Surrogate-model predictions

ML-estimated r2SCAN+rVV10 gives an orthorhombic Bi₂Al₄O₉(001)/tetragonal AlInP₂(001) [zincblende (100)] stack a work of separation W_sep of 0.95 J m⁻². ML-estimated r2SCAN+rVV10 predicts that a Hf(0001)/CaMoO₄(001) (scheelite type) stack (remark: this method failed a lab check: a work of adhesion's change between two substrates) has a work of separation W_sep of 2.91 J m⁻². ML-estimated r2SCAN+rVV10 gives a hexagonal Mg(101̄1)/tetragonal ZnAl₂Te₄(100) stack (remark: this method failed a lab check: work of separation) a work of separation W_sep of 0.75 J m⁻². ML-estimated r2SCAN+rVV10 gives a cubic NbIr₃(110)/cubic ZnS(100) stack (remark: this method failed a lab check: work of separation) a work of separation W_sep of 2.47 J m⁻².